Estimates, from a fitted model

Columns: ML-estimated Debye temperature [K]; ML-estimated thermal conductivity [W m⁻¹ K⁻¹]; ML-estimated bulk modulus [GPa]
YRu$_{4}$Sn$_{12}$: 268 3.55 100
Mg$_{2}$MnPd: 323 40.5 72
Mg$_{3}$Al$_{8}$Ir$_{3}$: 368 11.3 130
Mo$_{5}$P$_{2.1}$B$_{0.9}$: 493 17.6 280
Zr$_{0.8}$Ti$_{0.2}$V$_{2}$: 249 12.4 130
Ta0.043V0.04Ti0.817Al0.1: 375 5.6 110
Hf$_{0.99}$Mn$_{0.01}$: 241 22.3 110
Gd(SiOs)2: 317 22.2 160
Ga2Si (space group Fddd): 352 31.0 70
hexagonal Mn$_{2}$C (space group P$\bar{6}$2m, no. 189): 534 12.4 180
Na$_{0.24}$CoAg$_{0.36}$O$_{2}$: 357 3.64 130
VAsPt: 275 3.60 170
Cu$_{0.95}$Mn$_{0.05}$Br: 166 1.05 39
RhPtSi: 327 39.9 230
CsCuIrTe$_{3}$: 143 3.17 30
ZnNi$_{3}$C: 306 14.5 180
GdAgBi$_{4}$Se$_{8}$: 172 0.52 46
Eu$_{2}$Ni$_{8}$Ge$_{3}$: 285 9.8 120
TaRhP: 322 8.0 240
TaPtGe: 253 5.6 210
BaMn2Pb2: 174 2.15 40
Cu2Sn2Nd: 267 30.6 80
Nb0.6Hf0.4: 182 16.0 130
TmAl$_{4}$Si$_{2}$Rh: 427 19.5 110